Output of a DFT surrogate:

Calculations on rhombohedral CaSAg4Cu2 [R-3m] with ML-DFT (r2SCAN) yield a universal anisotropy of 5.9.